Task: estimate the ML-DFT-HSE06 result for YWN3 [P21/m].
Answer: electronic dielectric constant 6.31